| Crystal | Symmetry | System | Method | Remark | E(0/−) - E_VBM [eV] |
|---|---|---|---|---|---|
| AlVO4 | I-4 | Mg on Al's site | ML-r2SCAN with HSE06 band edges | further charges may be stable | 1.75 |
| YBO2Se | Cmc21, orthorhombic | Be_{B} | ML-r2SCAN with HSE06 band edges | further charges may be stable | 0.27 |
| SrGdO2Br | Cmcm | Sr on Gd's site | ML-r2SCAN with HSE06 band edges | further charges may be stable | 1.15 |
| strontium gallium tin hydride (SrGaSnH) | P3m1, trigonal | Ga_{Sn} | ML-HSE06 | further charges may be stable | 0.16 |
| ZrTa2Si5AgP11 | Cm, monoclinic | P_{Zr} | ML-HSE06 | further charges may be stable | 0.52 |
| yttrium indium selenide (YInSe3) | P21/m, monoclinic | Zr_{Y} | ML-DD-RSH-CAM | further charges may be stable | 2.53 |
| Na2Ga2SeS2 | C2/m | Mn on Na's site | ML-DD-RSH-CAM | further charges may be stable | 3.38 |
| Na3BaAs2 | Immm | C on As's site | ML-r2SCAN with HSE06 band edges | further charges may be stable | 0.95 |
| strontium phosphide (Sr3P4) | Fdd2, orthorhombic | Se_{P} | ML-HSE06 | further charges may be stable | 0.96 |
| Ca2P2S6 | P21/c, monoclinic | N_{S} | ML-r2SCAN with HSE06 band edges | further charges may be stable | 1.11 |
| GeTe | R3m | N on Te's site | ML-HSE06 | further charges may be stable | 0.00 |
| Tl3NbSe4 | I-43m | Nb on Se's site | ML-DD-RSH-CAM | further charges may be stable | 1.67 |
| zinc diselenite (ZnSe2O5) | Pbcn, orthorhombic | Sb_{O} | ML-r2SCAN with HSE06 band edges | further charges may be stable | 2.37 |
| potassium thallium rhodium fluoride (K2TlRh3F12) | R-3m, rhombohedral | V_{Tl} | ML-r2SCAN with HSE06 band edges | further charges may be stable | 1.13 |
| calcium magnesium nitride (CaMg2N2) | P-3m1, trigonal | C_{N} | ML-r2SCAN with HSE06 band edges | further charges may be stable | 1.41 |
| sodium cadmium fluoride (Na2CdF4) | Fd-3m, cubic | V_{F} | ML-HSE06 | further charges may be stable | 5.59 |